Machine-learning estimates, not calculations

Compound  Space group  System  Method  Result
alpha-quartz silicon(IV) oxide  -  complex formed by a substitutional Be impurity at the Si site and a vanadium interstitial  ML-HSE06 hybrid DFT  association energy (neutral pair from neutral constituents, positive if bound) 7.97 eV
bulk 2H-MoS2  -  complex of B substituting for Mo and a F atom occupying a S site  ML-estimated HSE06  binding energy for B_Mo(-2) + F_S(0) → B_Mo–F_S(-2) 1.64 eV
monoclinic ZrO2  -  As substituting for Zr paired with a H_i interstitial  ML-predicted HSE06  pair binding energy for a Fermi level at mid-gap 0.26 eV
c-Si  -  Al on Si's site next to Na on Si's site  surrogate HSE06  energy lowering upon pairing, Al_Si(-1) + Na_Si(+1) → Al_Si–Na_Si(0) 1.16 eV
bulk 2H-WSe2  -  substitutional C on the W site immediately neighbouring Cl occupying one Se site  surrogate HSE06  complex binding energy for total charge 0 0.95 eV
alpha-Al2O3  R-3c  nearest-neighbour pair of the Ge-on-Al substitution and Sb substituting for Al  ML-predicted HSE06  binding energy (positive if they attract) (Ge_Al(+1) + Sb_Al(+2) → Ge_Al–Sb_Al(+3)) -0.89 eV
hafnon, HfSiO4  -  nearest-neighbour pair of a single Be atom replacing Si and a single N atom replacing O  estimated HSE06  binding energy for Be_Si(-1) + N_O(+1) → Be_Si–N_O(0) 2.74 eV
diamond  -  Si substituting for C adjacent to Cl at a site normally held by C  estimated HSE06  binding energy, neutral complex from neutral partners 0.44 eV
wurtzite ZnO  -  Ni_Zn substitution paired with interstitial F  ML-HSE06  binding energy associated with Ni_Zn(0) + F_i(0) → Ni_Zn–F_i(0) 0.44 eV
hexagonal La2O3  -  one Fe atom in an interstitial position adjacent to the Cl-on-O substitution  surrogate HSE06  neutral-state association energy 0.41 eV
Ge-I  -  Ga in place of one Ge atom paired with O replacing a Ge atom  estimated HSE06  binding energy associated with Ga_Ge(-1) + O_Ge(+2) → Ga_Ge–O_Ge(+1) 1.22 eV
wurtzite AlN  -  Be at an Al site paired with a Mo atom occupying an Al site  surrogate HSE06  binding energy for Be_Al(-1) + Mo_Al(+3) → Be_Al–Mo_Al(+2) 1.63 eV